Predictions of a model fitted to DFT for real and hypothetical materials (not simulated directly):

With ML-HSE06, we obtain for hexagonal MgZn6O7 in No. 173 a predicted E_gap of 2.92 eV. Calculations on monoclinic BaSrFeWO6 in No. 8 with ML-HSE06 yield a predicted E_gap of 1.88 eV. Calculations on Fr3Pd2H9 in R-3c with ML-HSE06 yield a predicted E_gap of 2.87 eV. Calculations on orthorhombic GaCrMoO6 in No. 74 with ML-HSE06 yield a predicted E_gap of 2.32 eV. With ML-HSE06, we obtain for tetragonal Th(HPO4)2 in No. 110 a predicted E_gap of 7.36 eV. Calculations on tetragonal Al2SiSe in No. 122 with ML-HSE06 yield a predicted E_gap of 1.77 eV. Calculations on orthorhombic CsRbSe3 in No. 36 with ML-HSE06+D3 yield a predicted E_gap of 1.75 eV. Calculations on RbNa2Bi in Fm-3m with ML-HSE06 yield a predicted E_gap of 0.64 eV. Calculations on monoclinic KVO2(IO3)2 in No. 14 with ML-HSE06 yield a predicted E_gap of 4.06 eV. With ML-HSE06, we obtain for CsSrCrF6 in I4/mmm a predicted E_gap of 5.69 eV. Calculations on RaLa2TiIrO10 in P2/m with ML-HSE06 yield a predicted E_gap of 1.54 eV. Calculations on pyrochlore Eu2Mo2O7 with ML-HSE06 yield a predicted E_gap of 0.00 eV. With ML-HSE06, we obtain for monoclinic K2PuO3 in No. 12 a predicted E_gap of 2.84 eV. Calculations on Sb(N3)Br4 in P21/c with ML-DD-r2SCANH with spin-orbit coupling yield a predicted E_gap of 4.00 eV. With ML-HSE06, we obtain for CdAl3F6 in Fm-3m a predicted E_gap of 0.00 eV. Calculations on monoclinic Cu2HgGeTeSe3 in No. 8 with ML-GW (G0W0@HSE06) yield a predicted E_gap of 0.32 eV. With ML-HSE06, we obtain for CsNpMo2O8 in I-4 a predicted E_gap of 1.98 eV. Calculations on monoclinic Sc2S3 in No. 9 with ML-HSE06 yield a predicted E_gap of 2.09 eV. Calculations on monoclinic CaMg2(HfO3)3 in No. 10 with ML-DD-r2SCANH yield a predicted E_gap of 6.87 eV. Calculations on triclinic Mg3In3N5 in No. 1 with ML-GW (G0W0@r2SCAN) yield a predicted E_gap of 1.54 eV. With ML-HSE06+D3, we obtain for monoclinic Cd5Ca(OH)S5Cl in No. 6 a predicted E_gap of 2.46 eV. Calculations on monoclinic Cs16BaZn7I8Br24 in No. 8 with ML-HSEsol yield a predicted E_gap of 4.50 eV. Calculations on monoclinic Ni8MnH15O32 in No. 12 with ML-PBE0 yield a predicted E_gap of 2.86 eV. Calculations on Na3CuAg2 in Pnma with ML-HSE06 yield a predicted E_gap of 0.00 eV. Calculations on triclinic Ba3InCu4OTe4F3 in No. 2 with ML-HSE06 yield a predicted E_gap of 1.54 eV. Calculations on tetragonal CaMnPF in No. 129 with ML-HSE06 yield a predicted E_gap of 1.67 eV. Calculations on trigonal N2H4·H2O in No. 152 with ML-GW (G0W0@r2SCAN) yield a predicted E_gap of 8.11 eV. With ML-HSE06, we obtain for LaGd3O4Br4 in Amm2 a predicted E_gap of 5.39 eV. Calculations on hexagonal La3PdO6Cl3 in No. 176 with ML-HSE06 yield a predicted E_gap of 2.07 eV. Calculations on orthorhombic In4Ti3N12 in No. 60 with ML-HSE06 yield a predicted E_gap of 1.72 eV. Calculations on orthorhombic Rb3At3PdPt3O20 in No. 44 with ML-HSEsol yield a predicted E_gap of 1.60 eV. Calculations on In3Te4I in C2 with ML-HSE06 yield a predicted E_gap of 1.68 eV.